amorphous Zn43Si28W15Sn14 oxide / ML-DFT (r2SCAN) (remark: a learned potential made the glass) / εs: 10
AlAs₀.₅₆₂₅Sb₀.₄₃₇₅/In₀.₂₅Al₀.₇₅As₀.₈₇₅P₀.₁₂₅ heterojunction grown on InP(110) / ML-HSE06 + spin-orbit coupling (remark: this method failed a lab check) / valence band discontinuity ΔEv (positive if higher in AlAs₀.₅₆₂₅Sb₀.₄₃₇₅): 0.3 eV